Learned estimates of DFT results for known or invented materials.

CaHgTi2O6 (I-42m) was studied in ML-DFT (r2SCAN), where its electronic permittivity equals 6.5. Cl<sub>4</sub>KNd (P4/mmm) was studied in ML-hybrid DFT (HSE06), where its electronic permittivity equals 2.9.